Predictions of a model fitted to DFT for possibly hypothetical materials

We ran ML-r2SCAN on Ta9Nb3Ga8Fe2W6 (Cmmm) and found that its volume is 16 Å³ per atom.
When KMg2Bi2 (P4/nmm) is calculated with ML-r²SCAN+rVV10, the volume is 32 Å³ per atom.
We ran ML-r²SCAN+rVV10 on CoAlTe3 (P-3m1) and found that its volume is 26 Å³ per atom.
We ran ML-r²SCAN+U on Fr2NaNpBr6 (P1) and found that its volume is 39 Å³ per atom.
When Tl3Ce2BiS6 (C2/m) is calculated with ML-r²SCAN+rVV10, the volume is 28 Å³ per atom.
When LuTlSO4 (Cmcm) is calculated with ML-r2SCAN, the volume is 15 Å³ per atom.
When SnHg6Al8Te20 (I-4) is calculated with ML-r²SCAN+rVV10, the volume is 33 Å³ per atom.
When KGa2BiMo2O11 (P-1) is calculated with ML-r2SCAN, the volume is 16 Å³ per atom.